Estimated by a model fitted to DFT

the P4/mmm TaRu (110)/P42/mnm GeO2 (100) interface was studied in ML-estimated r2SCAN+rVV10 (remark: this method failed a lab check: work of separation), where its interfacial work of separation equals 3.4 J/m2.